BiSb5Se6 [P-4] | ML-r²SCAN+rVV10 | Fermi velocity vF (rms): 3.54 ×10⁵ m/s
Ca6Pt2O [P21/c] | ML-r²SCAN+U | Fermi velocity vF (rms): 3.41 ×10⁵ m/s
TaNi9Ag3P4O28 [Pm] | ML-r²SCAN+U | Fermi velocity vF (rms): 1.11 ×10⁵ m/s
Ni2HfGe [Cmcm] | ML-DFT (r2SCAN) | Fermi velocity vF (rms): 3.58 ×10⁵ m/s